Ca4P2S in I-42d | ML-r²SCAN | electronic polarisability: 26.1 Å³ per formula unit
In2CF2 in P-3m1 | ML-HSE | electronic polarisability: 9.8 Å³ per formula unit
Ca2Sr4Sb2AsP in Cmc21 | ML-r2SCAN and r2SCAN+rVV10 | electronic polarisability: 49.6 Å³ per formula unit
InBiFr2F8 in I422 | ML-r2SCAN and HSE06 | electronic polarisability: 18.5 Å³ per formula unit
ScY2K3S6 in C2/m | ML-r2SCAN and r2SCAN+rVV10 | electronic polarisability: 36.3 Å³ per formula unit
CdZnSn2As4 in I-4 | ML-HSE | electronic polarisability: 40.2 Å³ per formula unit
Al2Cs2Si3O10 in Fdd2 | ML-r²SCAN | electronic polarisability: 20.8 Å³ per formula unit
TiW7Se16 in P-6m2 | ML-HSE | electronic polarisability: 84 Å³ per formula unit
V2HfScO6 in P1 | ML-r²SCAN | electronic polarisability: 17.5 Å³ per formula unit
Al4Sb3As in P-43m | ML-r2SCAN and r2SCAN+rVV10 | electronic polarisability: 39.0 Å³ per formula unit
HgAl2Te4 in P-42m | ML-r2SCAN and r2SCAN+rVV10 | electronic polarisability: 38.7 Å³ per formula unit
PON3F2 in P-1 | ML-r2SCAN and r2SCAN+rVV10 | electronic polarisability: 6.40 Å³ per formula unit
ScLiSi2O6 in C2/c | ML-HSE | electronic polarisability: 10.0 Å³ per formula unit
NbZnO3F in P-1 | ML-r²SCAN | electronic polarisability: 8.7 Å³ per formula unit
CuAlCl4 (cuprous aluminum chloride) in Pna21 | ML-HSE | electronic polarisability: 13.3 Å³ per formula unit
C5H10CuO6 in R-3m | ML-r²SCAN | electronic polarisability: 16.3 Å³ per formula unit